# Machine-learning estimates for real and hypothetical materials (not simulated directly)

[ML-r2SCAN] monoclinic BiO64V15Zn24 in No. 8: cohesive energy = 4.87 eV/atom
[ML-r2SCAN] BeCd3Sn2S8 in Imm2: cohesive energy = 3.33 eV/atom
[ML-r2SCAN+rVV10] Cu2MgSnS4 in Pm: cohesive energy = 3.91 eV/atom
[ML-r2SCAN] Ba2SrSb3Ru9Br12 in P4/nmm: cohesive energy = 4.07 eV/atom
[ML-r2SCAN] tetragonal AlIr6Mn in No. 123: cohesive energy = 6.50 eV/atom
[ML-r2SCAN] tetragonal GePd5Ti in No. 123: cohesive energy = 4.75 eV/atom
[ML-r2SCAN] monoclinic Ga2La8Rh in No. 12: cohesive energy = 4.30 eV/atom
[ML-r2SCAN] triclinic Ni6Sc2Zn in No. 1: cohesive energy = 4.54 eV/atom
[ML-r2SCAN] hexagonal Nb3Sc8Te16 in No. 191: cohesive energy = 4.40 eV/atom
[ML-r2SCAN+rVV10] MnPo2 in P-3m1: cohesive energy = 2.98 eV/atom
[ML-r2SCAN] Mn6Zn8Fe2Pt11 in Immm: cohesive energy = 4.34 eV/atom
[ML-r2SCAN+rVV10] monoclinic AlKO8PbTi2 in No. 5: cohesive energy = 5.77 eV/atom
[ML-r2SCAN] orthorhombic AlHf3N in No. 63: cohesive energy = 6.53 eV/atom
[ML-r2SCAN] monoclinic Cu2F8Mg in No. 14: cohesive energy = 3.60 eV/atom
[ML-r2SCAN] hexagonal Fe10MgPd in No. 187: cohesive energy = 4.26 eV/atom
[ML-r2SCAN+rVV10] rhombohedral As3BiSe3Sr in No. 160: cohesive energy = 3.34 eV/atom